GaN/MgxZn1−xO (x = 0.375), coherently strained to (0001)-oriented GaN; ML-HSE06 + SOC (remark: this method failed a lab check); VBO (first layer − the second layer) 0.3 eV
Zn0.1875Cd0.8125S0.625Se0.375/MgS, coherently strained to (001)-oriented GaAs; ML-HSE06 + SOC (remark: this method failed a lab check); VBO (first layer − the second layer) 1.4 eV
Ge/Si1−xGex (x = 0.15625), coherently strained to (001)-oriented Si0.75Ge0.25; ML-HSE06 + SOC (remark: this method failed a lab check); VBO (first layer − the second layer) 0.8 eV
AlxGa1−xSb (x = 0.5625)/In0.8125Al0.1875As0.125P0.875, coherently strained to (001)-oriented InP; ML-HSE06 + SOC (remark: this method failed a lab check); VBO (first layer − the second layer) 1.1 eV